# Approximate values from a learned model for possibly hypothetical materials (not calculations)

compound & symmetry & method & remark & result \\
\hline
Sr(111)/antifluorite-structured Li$_2$O(111) & - & ML-r2SCAN+rVV10 & this method failed a lab check & work of separation 0.26 J m⁻² \\
Tm$_2$TeSe$_5$ & Cmcm, #63 & ML-r2SCAN+D4 & - & formation enthalpy -1.29 eV atom⁻¹ \\
Ca$_2$KBr$_5$ & Immm, #71 & ML-r2SCAN+rVV10 & - & predicted band-gap energy 4.50 eV \\
melt-quenched amorphous Ge$_{51}$B$_{26}$Te$_{23}$ & - & ML-r2SCAN with HSE06's shift & a learned potential made the glass; this method failed a lab check & predicted band gap energy by the Tauc method 0.78 eV \\